Machine-learning estimates, not calculations

According to estimated hybrid DFT (HSE06), a nearest-neighbor Ge_B–Si_N pair in h-boron nitride [P63/mmc, hexagonal] has a complex binding energy (energy released on pairing) for Fermi energy at mid-gap of 2.68 eV.